## Ag2Cu3 in Cm
ML-DFT (r2SCAN) results
Drude plasma energy ħΩ_p: 8.0 eV

## Ag3Ca2Zn in Fmmm
ML-DFT (r2SCAN) results
Drude plasma energy ħΩ_p: 5.5 eV

## Cr2DySn2 in P-6m2
ML-DFT (r2SCAN) results
Drude plasma energy ħΩ_p: 2.5 eV

## CoGa2Ni in P4/mmm
ML-DFT (r2SCAN) results
Drude plasma energy ħΩ_p: 5.9 eV